Estimated by a model fitted to DFT

formula & functional & remark & work of separation [J/m2] \\
\hline
NbAs(001)/PbSe(100) stack & ML-estimated r2SCAN+rVV10 & this method failed a lab check: work of separation & 2.55 \\
Na(110)/SrCN$_{2}$(11$\bar{2}$0) stack & ML-estimated r2SCAN+rVV10 & this method failed a lab check: work of separation & 0.47 \\
YCu$_{5}$(0001)/Cu$_{2}$SnTe$_{3}$(101) stack & ML-estimated r2SCAN+rVV10 & - & 1.78 \\
TaRu(111)/TiSi$_{2}$(021) [Cmcm] stack & ML-estimated r2SCAN+rVV10 & - & 4.28 \\
CuAu$_{3}$(111)/SnO$_{2}$(101) stack & ML-estimated r2SCAN+rVV10 & this method failed a lab check: work of separation & 1.49 \\
CaMoO$_{4}$(112)/hexagonal CdS(11$\bar{2}$0) stack & ML-estimated r2SCAN+rVV10 & - & 0.66 \\
Ti$_{2}$GaN(0001)/V$_{3}$B$_{4}$(001) stack & ML-estimated r2SCAN+rVV10 & - & 4.79 \\
interface between Ti(0001) and wolframite-structured MgWO$_{4}$(010) & ML-estimated r2SCAN+rVV10 & this method failed a lab check: a work of adhesion's change between two substrates & 3.25 \\
interface between Ir(111) and FeSi-structured CoSi(001) & ML-estimated r2SCAN+rVV10 & this method has passed no lab check, and failed one on pairs that react & 4.14 \\
Pnma NiSi(011) on P4/mmm K2PdCl4(111) & ML-estimated r2SCAN+rVV10 & this method failed a lab check: work of separation & 1.34 \\
LiC(011)/NdS$_{2}$(100) stack & ML-estimated r2SCAN+rVV10 & - & 0.58 \\
Cu$_{2}$SiSe$_{3}$(010)/rhombohedral LaAlO$_{3}$(11$\bar{2}$0) stack & ML-estimated r2SCAN+rVV10 & - & 0.91 \\
P63/mcm Ti5Si3(0001) on P63/mmc Cr2AlC(0001) & ML-estimated r2SCAN+rVV10 & - & 5.04 \\
R-3c Ga2O3(01-12) on R-3m NaHF2(11-20) & ML-estimated r2SCAN+rVV10 & - & 0.94 \\
R-3m Y2C(0001) on R-3m Sb2Te3(0001) & ML-estimated r2SCAN+rVV10 & this method failed a lab check: work of separation & 1.98 \\
NiAs(10$\bar{1}$0)/ScTaO$_{4}$(010) stack & ML-estimated r2SCAN+rVV10 & this method failed a lab check: work of separation & 0.36 \\